Surrogate-model predictions

surrogate HSE06 run on zinc-blende AlAs (F-43m), Cl on As's site next to Si on Al's site (remark: shallow levels aren't counted) finished: (3+/2+) charge transition level below the CBM = 1.45 eV
estimated HSE06 run on zircon (ZrSiO4), aluminum atom occupying a silicon lattice site complexed with a sodium interstitial defect (Al_{Si}–Na_{i}) (remark: shallow levels aren't counted) finished: (0/2-) charge transition level below the CBM = 0.21 eV